However they are worded, all statements below give machine-learned estimates of the named method's results, not calculations or measurements. Some random noise has been added.

Evaluating the E_bind for neutral defects (isolated defects minus complex) for a nearest-neighbor Cd_Ga–Ptᵢ pair in beta-gallia (C2/m, no. 12) with ML-estimated HSE06 gives 3.5 eV.
System: a nearest-neighbor Ni_i–Nb_i pair in HfSiO4 (hafnium orthosilicate) (I41/amd); functional: ML-estimated HSE06; binding energy (neutral defects, energy cost of separating the pair): 1.5 eV.
Within ML-estimated HSE06, the association energy (neutral pair from neutral constituents, energy released on pairing) for a substitutional vanadium atom complexed with interstitial sodium in C (Fd-3m, No. 227) comes to 2.3 eV.
ML-estimated HSE06 | one Cr atom adsorbed on the sheet directly beside S at a site normally held by Se in ML MoSe2 (remark: all defects neutral) | defect-pair binding energy | about -1.04 eV
Going by ML-estimated HSE06, the pair binding energy (energy released on pairing) for neutral pair from neutral constituents for the Se_N-Mnᵢ associate in β-Si₃N₄ (No. 176) should be 0.0 eV.
If you need the E_bind (neutral defects, > 0 is attractive) for C on As's site next to interstitial Mo in zinc-blende GaAs (F-43m), ML-estimated HSE06 gives 1.24 eV.
The pair binding energy obtained with ML-estimated HSE06 for a defect pair in ML WS2 with a single La atom replacing W next to Sb occupying one W site (remark: all defects neutral) is about 1.3 eV.
The association energy (positive if bound) for neutral defects that ML-estimated HSE06 assigns to the F-Co pair (F(i)–Co(i)) in carbon (No. 227) is 4.56 eV.
For the (V_P + Hf_i) complex in zincblende InP, the ML-estimated HSE06 binding energy (positive if they attract) (between neutral defects) is 2.3 eV.
Applied to the (Sr(C)–S(C)) defect complex in diamond (C), ML-estimated HSE06 gives the binding energy (positive if they attract) (between neutral defects) as 3.58 eV.
Applied to the Cu–Pd complex (Cu_i–Pd_i) in quartz-type germania, ML-estimated HSE06 gives the association energy for neutral defects (energy cost of separating the pair) as 1.2 eV.
ML-estimated HSE06 complex binding energy (positive = bound) for neutral defects for Au on Hf's site next to interstitial Ru in HfSiO4 (I41/amd): about 5.56 eV.
The ML-estimated HSE06 number for the association energy (isolated defects minus complex) for neutral defects of phosphorus incorporated on the hafnium sublattice next to iron at an interstitial site (P$_\text{Hf}$–Fe$_\text{i}$) in monoclinic HfO$_{2}$ (No. 14) is 4.3 eV.
The ML-estimated HSE06 data give the binding energy E$_{b}$ (neutral pair from neutral constituents, positive = bound) for C on Se's site next to Ge on Zn's site in zinc-blende ZnSe (F-43m) as 4.29 eV.
